Surrogate-model predictions

Crystal  Case  Method  Remark  Result
β-Ga2O3  Ga monovacancy in the first coordination shell of one As atom in place of a host O atom  ML-HSE06  shallow levels aren't counted  location of ε(-3/-4) above the valence band edge 4.03 eV
silicon  nearest-neighbour pair of the O_Si substitutional defect and Ge substituting for Si  ML-estimated HSE06  shallow levels aren't counted  thermodynamic charge transition level (+1/0) from the valence band 0.49 eV
germanium  nearest-neighbour pair of substitutional S on the Ge site and the Ag-on-Ge substitution  estimated HSE06  shallow levels aren't counted  transition level above valence band (+1/0) 0.15 eV
low quartz (SiO2)  complex of Ge on the Si site and Se at an O site  ML-estimated HSE06  -  binding energy, neutral complex from neutral partners 0.53 eV